Estimates for ideal, clean interfaces

| Crystal | Method | Remark | Work of separation [J/m²] |
|---|---|---|---|
| sodium (110)/Ta-terminated 211 MAX-structured Ta2AlC (0001) | surrogate r²SCAN+rVV10 | this method has passed no lab check, and failed one on pairs that react | 1.48 |
| zirconium dodecaboride (110) (Fm-3m)/lanthanum aluminate (11-20) (R-3c) | surrogate r²SCAN+rVV10 | this method failed a lab check: work of separation | 2.34 |
| Fm-3m HfO2(110) on P-4m2 Ga2AsP(100) [zincblende (110)] | surrogate r²SCAN+rVV10 | - | 1.05 |
| nickel monosilicide (111) (Pnma)/barium hydride chloride (001) (P4/nmm) | surrogate r²SCAN+rVV10 | this method failed a lab check: work of separation | 0.66 |
| copper (111)/C40-structured niobium disilicide (0001) | surrogate r²SCAN+rVV10 | this method has passed no lab check, and failed one on pairs that react | 3.32 |
| dicobalt boride (110) (I4/mcm)/platinum silicide (101) (Pnma) | surrogate r²SCAN+rVV10 | - | 4.03 |
| chromium tetraboride (001) (Pnnm)/hafnium (0001) (P6_3/mmc) | surrogate r²SCAN+rVV10 | - | 4.65 |
| I4/m Nb21S8(100) on Pm-3n Mo3Ge(100) | surrogate r²SCAN+rVV10 | - | 3.88 |
| ThNi2 (0001) (P6/mmm)/indium monoselenide (0001) (R3m) | surrogate r²SCAN+rVV10 | this method failed a lab check: work of separation | 2.05 |
| Fm-3m Pd(100) on I-42m Cu2CdSnTe4(103) | surrogate r²SCAN+rVV10 | this method failed a lab check: work of separation | 2.49 |
| LiPd (0001) (P-6m2)/SrCaSi (001) (Pnma) | surrogate r²SCAN+rVV10 | this method failed a lab check: work of separation | 2.21 |
| P63/mmc Na3As(10-10) on Fm-3m Na2O(111) | surrogate r²SCAN+rVV10 | - | 0.36 |
| BaMoO3 (100) (Pm-3m)/calcium uranate (01-12) (R-3m) | surrogate r²SCAN+rVV10 | this method failed a lab check: work of separation | 1.71 |
| Im-3m Ta(100) on Fm-3m KI(110) | surrogate r²SCAN+rVV10 | this method failed a lab check: work of separation | 0.52 |
| dinickel boride (101) (I4/mcm)/MgPd (100) (Pm-3m) | surrogate r²SCAN+rVV10 | - | 3.61 |
| tantalum trisulfide (10-2) (P2_1/m)/cobalt (111) (Fm-3m) | surrogate r²SCAN+rVV10 | - | 1.75 |
| protactinium (110) (I4/mmm)/YbIn (111) (Pm-3m) | surrogate r²SCAN+rVV10 | - | 2.45 |
| Ba3As14 (010) (P2_1/c)/barium magnesium niobate (11-20) (P-3m1) | surrogate r²SCAN+rVV10 | - | 0.95 |
| I4/mcm Ta2Ni(211) on Pm-3m NbRh3(100) | surrogate r²SCAN+rVV10 | - | 5.33 |
| Pmmn RuB2(001) on P63/mmc Li3P(10-10) | surrogate r²SCAN+rVV10 | this method failed a lab check: work of separation | 2.08 |
| molybdenum phosphide (10-10) (P-6m2)/BaNb4O6 (001) (P4/mmm) | surrogate r²SCAN+rVV10 | - | 1.59 |
| lead (001)/wolframite-structured indium tantalate (−111) | surrogate r²SCAN+rVV10 | this method failed a lab check: a work of adhesion's change between two substrates | 0.48 |
| Ti8C5 (01-12) (R-3m)/germanium (100) (Fd-3m) | surrogate r²SCAN+rVV10 | this method failed a lab check: work of separation | 2.62 |
| Fm-3m Rh(111) on P21/m V2O5(001) | surrogate r²SCAN+rVV10 | this method failed a lab check: work of separation | 1.06 |